Predictions of a model fitted to DFT for known or invented materials

| Crystal | Symmetry | Case | Theory | Remark | Result |
|---|---|---|---|---|---|
| Ba3Y2Zn2ZrO10 | C2/m | Zn and Zr on each other's sites, charge: 0 | ML-DFT (r2SCAN) | - | antisite pair formation energy (nearby sites) 0.89 eV |
| Au4InS6Tl | Cc, no. 9 | - | ML-r2SCAN+rVV10 | without LO-TO splitting | highest phonon wavenumber at q = 0 (without LO–TO splitting) 388 1/cm |